Compound  Space group  Method  Largest longitudinal d [pC/N]
copper vanadium sulfide (Cu3VS4)  P-43m  ML-DFT (r2SCAN)  2.9
Ba2Zn2O2SeS  P3m1  ML-DFT (r2SCAN)  6.2
LiYSiS4  P2_1  ML-DFT (r2SCAN)  7.8
K2SrP4O12  I-4  ML-DFT (r2SCAN)  5.1
SrLi2GeSe2S2  C2  ML-DFT (r2SCAN)  8.0
LiYSe3O8  P3m1  ML-r2SCAN+U and HSE06  8.4
Ca8Se7S  F-43m  ML-DFT (r2SCAN)  8.9
Pb7H12Cl2  P-6  ML-DFT (r2SCAN)  6.5
V5O9  P1  ML-r2SCAN+U and HSE06  5.3
Ag4CdSi2S7  Cc  ML-DFT (r2SCAN)  12.6
cadmium magnesium selenide (CdMgSe2)  Pmc2_1  ML-DFT (r2SCAN)  7.8
scandium gallium sulfide (Sc3GaS6)  R3m  ML-r2SCAN+rVV10 and r2SCAN  3.3
ZnGa2Te2Se2  C2  ML-r2SCAN+rVV10 and r2SCAN  1.6
Ga4PAs3  P-43m  ML-r2SCAN+rVV10 and r2SCAN  2.1
Y2P4O13  C222_1  ML-DFT (r2SCAN)  0.3
NiRuTeO6  P4_2nm  ML-r2SCAN+U and HSE06  0.9
Al8Zn3Ga4As12S3  Pc  ML-r2SCAN and PBEsol+U  1.3
calcium potassium titanium sulfide (CaK2TiS4)  I-42m  ML-DFT (r2SCAN)  18.4
TlSbAs2Se6  P2_1  ML-r2SCAN+rVV10 and r2SCAN  23.2
Ra4BiPO  I4mm  ML-r2SCAN+rVV10 and r2SCAN  5.8
rubidium sodium hafnium oxide (RbNaHfO3)  Pna2_1  ML-DFT (r2SCAN)  9.6
ZnAg2SiSe3S  P1  ML-r2SCAN+rVV10 and r2SCAN  7.8
PtScNbO6  P42nm  ML-DFT (r2SCAN)  3.3
Ag4MgGe2S7  Cc  ML-DFT (r2SCAN)  10.5